## amorphous Ge18Sb17As6Se59
ML-HSE results
remark: a learned potential made the glass
estimated E_gap (excl. tail states): 2.10 eV

## a-Se38Sb37Ge19Si6
ML-r2SCAN+D3 results
remark: a learned potential made the glass
estimated E_gap (excl. tail states): 1.19 eV

## a-Ta2O5-SiO2-Sc2O3 (45 mol% SiO2 and 4.7 mol% Sc2O3, balance Ta2O5)
ML-r²SCAN results
remark: a learned potential made the glass
estimated band gap E_g including band-tail states: 3.78 eV

## a-Si0.48Y0.23Al0.2La0.09O1.22N0.34
ML-r²SCAN results
remark: a learned potential made the glass
estimated band gap E_g including band-tail states: 3.56 eV

## a-Y0.45Si0.35Al0.2O0.91N0.51
ML-r²SCAN results
remark: a learned potential made the glass
estimated band gap E_g including band-tail states: 3.33 eV

## a-SiO2-Y2O3-MgO (19.8 mol% Y2O3 and 15.6 mol% MgO, balance SiO2)
ML-r²SCAN results
remark: a learned potential made the glass
estimated band gap E_g including band-tail states: 4.62 eV

## a-Te41S33Ge26
ML-HSE results
remark: a learned potential made the glass
estimated E_gap (excl. tail states): 1.73 eV

## a-Ge42S37As15Si6
ML-HSE results
remark: a learned potential made the glass
estimated E_gap (excl. tail states): 1.83 eV